Approximate values from a learned model

Compound, Symmetry, System, Method, Remark, Result
RbCuTeS3, Pbca, -, ML-r2SCAN+rVV10, -, ΔH_f -0.5 eV atom⁻¹
amorphous Al47Y35Si18 oxide, -, -, ML-HSE06, a learned potential made the glass, estimated band gap including tail states 5.4 eV
a-Se53As30Si17, -, -, ML-r2SCAN+D3, a learned potential made the glass, estimated band gap excluding tail states 1.9 eV
RbPbPS4, "P212121, no. 19", -, ML-r2SCAN+rVV10, -, B_0 20 GPa
Rh4Hg2Al3, "I4/mmm, no. 139", -, ML-r²SCAN, -, estimated band gap 0.0 eV
Hg2CdZnS4, I-42m, "(102) surface, from the bulk band edges", ML-HSE06, -, IP 6.4 eV
GeTe2 (germanium ditelluride), "R-3, no. 148", -, ML-r2SCAN+rVV10, -, ΔH_f 0.0 eV atom⁻¹
AlAs0.375Sb0.625/In0.3125Al0.0625Ga0.625P on Si0.5Ge0.5(001), -, -, ML-HSE06 + spin-orbit coupling, this method failed a lab check, barrier height for holes going from AlAs0.375Sb0.625 to In0.3125Al0.0625Ga0.625P 0.9 eV